Learned estimates of DFT results (not calculations):

ML-r2SCAN+rVV10 run on Hg2TiK2H2I8 [Immm], (010) surface finished: ionization potential (IP) = 6.1 eV
ML-r2SCAN run on Zr2HfSc6 [Amm2], neutral Hf monovacancy, in the hafnium-rich limit finished: defect formation energy = 2.2 eV
ML-r2SCAN+rVV10 run on ML antimonene/Au (100) interface finished: unrelaxed W_sep = 1.1 J/m2
ML-r2SCAN+rVV10 run on CsLi2VS4 [Ama2] finished: effective mass (holes) = 1.8 m₀
ML-r2SCAN+rVV10 run on Bi14H14Cl2N2OZn [P-1] finished: estimated energy gap = 0.1 eV
ML-r2SCAN+rVV10 run on K2LiRePdCl3F6 [P-1] finished: estimated energy gap = 1.2 eV
ML-r2SCAN and r2SCAN+rVV10 run on ZnAl2Te3S [P1] finished: static k value = 9
ML-HSE06+SOC run on InP0.8125As0.1875/Al0.5Ga0.5As0.6875Sb0.3125 interface grown on GaAs(001) (remark: this method failed a lab check) finished: valence band offset ΔEv (positive if lower in Al0.5Ga0.5As0.6875Sb0.3125) = -0.4 eV
ML-r2SCAN run on Ag2FeSnSe4 [Pmn21], (110) surface finished: ionization potential (IP) = 5.3 eV
ML-r2SCAN run on Ir4TiHfSc2 [Pm] finished: modulus of elasticity in shear = 73 GPa
ML-r2SCAN run on Zr4HfBa5N10 [P21], (10-1) surface finished: ionization potential (IP) = 2.3 eV
ML-r2SCAN run on Y2CN3Cl [I4/mmm] finished: static k value = 15
ML-r2SCAN run on PtCo3Zr2Si4 [P-4m2] finished: bulk modulus B0 = 200 GPa
ML-r2SCAN+rVV10 run on CuBaSb [P213], (100) surface finished: WF = 3.0 eV
ML-r2SCAN+rVV10 with HSE06 band edges run on Au(111) on MgF2(100) (rutile structure) finished: n-type barrier height = 3.2 eV
ML-r2SCAN run on InFe2N9O27 [Cc] finished: modulus of elasticity in shear = 9 GPa
ML-r2SCAN run on Mo2HoTlO8 [P-1], neutral Tl monovacancy, in the thallium-rich limit finished: defect formation energy = 2.7 eV
ML-HSE06 run on AuCu4H [R-3m] finished: estimated energy gap = 0.0 eV
ML-r2SCAN+rVV10 run on cubic ScS (100) on tetragonal ZnF2 (100) (remark: this method failed a lab check) finished: work of separation = 1.4 J/m2
ML-r2SCAN+rVV10 run on bcc Mo (110) on tetragonal CaHI (001) (remark: this method failed a lab check) finished: work of separation = 0.6 J/m2
ML-r2SCAN run on Sn4AuSr [Cmcm], (010) surface finished: WF = 4.1 eV
ML-HSE06 run on CuBaSF [P4/nmm], Mg atom occupying a Cu lattice site (remark: further charges may be stable) finished: (+/0) donor level above the valence band = 2.6 eV
ML-r2SCAN run on W2GdRbO8 [C2/c], single Rb ↔ Gd site swap, charge: 0 finished: formation energy of a close antisite pair = 3.0 eV
ML-r2SCAN on a learned potential's paths run on YO [Im-3], O interstitial migration, path: the easiest finished: Em = 1.3 eV
ML-r2SCAN+rVV10 run on zircon-type HfSiO4 (100) on fcc Cu (110), fit 3 (remark: this method failed a lab check) finished: work of separation = 1.2 J/m2
ML-r2SCAN+D3 run on amorphous GaGeTe (atomic ratio Ga:Ge:Te = 7:13:80) (remark: a learned potential made the glass) finished: formation energy per atom = 0.0 eV atom⁻¹
ML-HSE06 run on HfCo2Mo7Ru3 [Cm] finished: estimated energy gap = 0.0 eV
ML-r2SCAN+rVV10 run on interface between CuAu (101) and Hf-terminated SrHfO3 (101) (remark: this method failed a lab check) finished: work of separation = 1.2 J/m2
ML-r2SCAN+rVV10 run on TaBiLa2O7 [Cmcm] finished: modulus of elasticity in shear = 70 GPa
ML-HSE06 on a learned potential's paths run on Sc7GaN8 [Cm], Sc vacancy (V(Sc)) diffusion, ion charge: 3, path: the easiest finished: Em = 2.4 eV
ML-HSE06+SOC run on GaSb0.75As0.25/In0.8125Al0.0625Ga0.125As interface grown on InAs(001) (remark: this method failed a lab check) finished: valence band offset ΔEv (positive if lower in In0.8125Al0.0625Ga0.125As) = 0.5 eV
ML-r2SCAN run on Ti4V2Si3Sn2GeSb2 [R3m], (11-20) surface finished: surface formation energy = 1.4 J/m2